Estimates from a network trained on simulations for possibly hypothetical materials (not simulated directly).

monoclinic V3MnGa [C2/m], (001) facet by ML-r²SCAN => surface formation energy 2.09 J/m²
rhombohedral Sr3N2H4 [R-3m], (10-11) facet by ML-r²SCAN => surface formation energy 0.44 J/m²
triclinic Ta2FeCoAgSb [P-1], (100) facet by ML-r²SCAN+rVV10 => surface formation energy 1.71 J/m²
tetragonal KTlCl4 [I41/a], (110) facet by ML-r²SCAN+rVV10 => surface formation energy 0.21 J/m²
trigonal Te2SO9 [P-3c1], (11-26) facet by ML-r²SCAN+rVV10 => surface formation energy 1.04 J/m²
tetragonal Ga2ZrO5 [P4/mmm], (100) facet by ML-r²SCAN => surface formation energy 0.71 J/m²
Ba(OH)Br [Pnma], (101) surface by ML-r²SCAN => surface formation energy 0.29 J/m²
PBO3 [R-3c], (10-14) surface by ML-r²SCAN+U => surface formation energy 0.03 J/m²